# Neural-network predictions

According to ML-DFT (r2SCAN), amorphous Te77Si23 oxide (remark: a learned potential made the glass) has a DC dielectric constant of 17.